Estimated by a model fitted to DFT

| crystal | functional | remark | work of separation [J/m²] |
|---|---|---|---|
| β-Mo2N(101)/hexagonal PtSn(10-10) interface | surrogate r2SCAN+rVV10 | - | 3.1 |
| cubic Laves phase PrPt2(110)/cubic Gd2O3(110) interface | surrogate r2SCAN+rVV10 | this method failed a lab check: work of separation | 1.9 |
| α-Ti2Se(010)/FeB-type ZrGe(001) interface | surrogate r2SCAN+rVV10 | - | 2.3 |
| fluorite-type PtIn2(111)/orthorhombic Sb2Se3(100) interface | surrogate r2SCAN+rVV10 | this method failed a lab check: work of separation | 0.5 |
| interface between Sc(0001) and CoSi(110) (FeSi type) | surrogate r2SCAN+rVV10 | this method has passed no lab check, and failed one on pairs that react | 3.6 |
| cubic ZrRh3(110)/cubic BaF2(111) interface | surrogate r2SCAN+rVV10 | this method failed a lab check: work of separation | 1.1 |
| hexagonal Tc(0001)/cubic GaAs(111)B interface | surrogate r2SCAN+rVV10 | this method failed a lab check: work of separation | 3 |
| TiO2(100) (P4_2/mnm)/trigonal SrMg2Sb2(10-11) interface | surrogate r2SCAN+rVV10 | - | 0.6 |
| Ibam Ti6Ge5(010) on Pm-3n Nb3Au(100) | surrogate r2SCAN+rVV10 | - | 3.5 |
| P63/mmc Hf(10-10) on I41/amd ScVO4(110) | surrogate r2SCAN+rVV10 | this method failed a lab check: work of separation | 3.9 |
| wurtz-stannite Cu2CdSiSe4(010)/α-SrUO4(01-12) interface | surrogate r2SCAN+rVV10 | - | 0.7 |
| tetragonal TaAs(001)/orthorhombic CaAg(010) interface | surrogate r2SCAN+rVV10 | - | 2 |
| tetragonal AgIn5Se8(001)/cubic InAs(100) interface | surrogate r2SCAN+rVV10 | - | 0.6 |
| C15 MgCu2(100)/cubic NbC(100) interface | surrogate r2SCAN+rVV10 | - | 2.3 |
| antifluorite Rh2P(110)/cubic LaCd(111) interface | surrogate r2SCAN+rVV10 | - | 3.1 |
| orthorhombic CrB(021)/trigonal HfS2(0001) interface | surrogate r2SCAN+rVV10 | this method failed a lab check: work of separation | 2 |
| Cr(110) on Pt-ended PtCoO2(0001) (delafossite structure) | surrogate r2SCAN+rVV10 | this method has passed no lab check, and failed one on pairs that react | 6.5 |
| interface between Y(0001) and MoC(10−10) (tungsten carbide type) | surrogate r2SCAN+rVV10 | this method has passed no lab check, and failed one on pairs that react | 4.2 |
| cubic Mo3Ga(111)/orthorhombic BaH2(001) interface | surrogate r2SCAN+rVV10 | this method failed a lab check: work of separation | 2 |
| Pm-3m CoGa(110) on Pm-3m HoTl(100) | surrogate r2SCAN+rVV10 | - | 3 |
| bcc Mo(100)/cubic Ba2MgWO6(110) interface | surrogate r2SCAN+rVV10 | this method failed a lab check: work of separation | 1.8 |
| cubic ZrN(100)/cubic BaZrO3(100) interface | surrogate r2SCAN+rVV10 | this method failed a lab check: work of separation | 1.4 |
| cubic Co2MnSi(110)/AlB2-type ThNi2(10-11) interface | surrogate r2SCAN+rVV10 | - | 3.5 |
| cubic Fe(111)/orthorhombic Ba2ZnSb2(110) interface | surrogate r2SCAN+rVV10 | this method failed a lab check: work of separation | 1.4 |
| P-3m1 HfS2(0001) on P-3m1 Ac2O3(01-11) | surrogate r2SCAN+rVV10 | - | 1 |
| tetragonal Ti5Se4(100)/C15 ScNi2(100) interface | surrogate r2SCAN+rVV10 | - | 1.5 |
| fcc Th(100)/orthorhombic CaTiO3(010) interface | surrogate r2SCAN+rVV10 | this method failed a lab check: work of separation | 2.3 |
| tetragonal Hf2Si(101)/tetragonal Zr3Te(110) interface | surrogate r2SCAN+rVV10 | - | 3.6 |
| cubic Cu3NbSe4(110)/tetragonal BaSrTi2O6(100) [perovskite (110)] interface | surrogate r2SCAN+rVV10 | - | 0.9 |
| tetragonal AgGaS2(101)/tetragonal BaHfN2(001) interface | surrogate r2SCAN+rVV10 | - | 0.7 |
| trigonal AlPO4(10-10)/ferroelectric orthorhombic HfO2(210) interface | surrogate r2SCAN+rVV10 | - | 1.7 |
| hexagonal AuSn(10-10)/hexagonal SrCuAs(0001) interface | surrogate r2SCAN+rVV10 | this method failed a lab check: work of separation | 1.1 |